Estimates, from a fitted model

Columns: ML-estimated direct band-gap energy [eV]; ML-estimated characteristic Debye temperature [kelvins]; ML-estimated volume per atom [Å³]; ML-estimated thermal conductivity [W/(m K)]
MnS₄Tl₆ | 1.1 119 27 0.55
Sn0.88In0.12S (Pnma) | 1.3 219 25 0.69
RuSi₃Se₃ | 1.4 360 19.4 3.5
Si₂H₆Te | 4.2 192 16.4 4.4
ScPSe₄ | 1.8 201 25 2.6
In₆PbAs₁₀ | 0.8 209 26 1.8
Na2NiC2 | 1.5 342 16.7 4.7
LiBi2I7 | 1.9 112 39 0.40
Be₂SrP₂ | 2.0 501 17.3 7.9
(CH3NH3)3Cu2I9 | 1.7 163 17.6 1.2
In₀.₂Sn₀.₈S | 1.5 216 24 0.8
Cu₀.₅₄Rb₁.₂₆Se (Fm3̄m) | 2.7 145 36 1.0
HoSbO4 (P21/c) | 4.6 437 12.5 5.3
HgMgGe₂P₄ | 2.0 339 22 4.4
Y₂Rb₂S₃Se | 3.9 276 28 2.4
MnTaLiO₄ | 3.2 439 11.3 2.6
Al₀.₁₁Ga₁.₈₉O₃ | 5.2 566 10.4 7.9
Bi1.69La0.31S3 | 1.3 215 25 0.64
Ba2VBiO6 | 3.6 261 17.4 1.3
Sn0.96Ag0.04O (P4/nmm) | 2.6 297 18.2 4.5
Cd₃N₂ | 0.42 279 15.5 6.5
In0.22Au0.78N | 1.1 206 15.2 8
ZnMnCs₆TeSe₄ | 2.6 129 39 0.50
Si0.026P0.966Sn0.008 | 1.9 334 22 6.9